Values estimated by a neural network for real and hypothetical materials (not calculations):

ML-DFT (r2SCAN) run on Sr2CuSnSe5 [Cmc21] finished: predicted band gap E_g = 0.0 eV
an ML model of a dielectric-dependent hybrid with spin–orbit coupling run on β-Al0.5In0.25Ga1.25O3/β-AlGa0.5In0.5O3, coherently strained to (001)-oriented β-Al0.25In0.25Ga1.5O3 (remark: this method failed a lab check) finished: conduction band offset of the second layer with respect to the first layer = 0.0 eV
ML-DFT (r2SCAN) run on HfFeW2 (110) [Fm-3m] finished: surface energy per unit area = 2.4 J m-2
ML-DFT (r2SCAN) run on amorphous Sb23Nb12Te65 (remark: a learned potential made the glass) finished: static k value = 37
an ML model of a dielectric-dependent hybrid with spin–orbit coupling run on SrTiO3/BiScO3 on KTaO3(001) (remark: this method failed a lab check) finished: conduction band offset of the second layer with respect to the first layer = 0.8 eV
an ML model of a learned potential run on glassy germanium-arsenic-sulfur (15 at.% Ge, 15 at.% As and 70 at.% S) finished: density = 2.5 g/cc
ML-hybrid DFT (HSE06) run on Li2TaO3 (010) [Pmc21], from the bulk band edges finished: VBM depth below vacuum = 2.9 eV
ML-DFT (r2SCAN) run on Ni2AuIn (100) [P4/mmm] finished: surface energy per unit area = 1.5 J m-2
ML-r2SCAN+rVV10 run on Cs6In2As3P [Pc] finished: electron band mass = 0.27 m0
ML-DFT (r2SCAN) run on ZrGeSb [P4/nmm] finished: intrinsic resistivity at 300 K = 22 uOhm cm
ML-r2SCAN with HSE06 band edges run on IrAsS [P213], B_As (remark: further charges may be stable) finished: transition level ε(0/-1) measured from the VBM = 0.9 eV
ML-hybrid DFT (HSE06) run on MgAl2InGa3S10 [P-1] finished: high-frequency dielectric constant ε_∞ = 5.0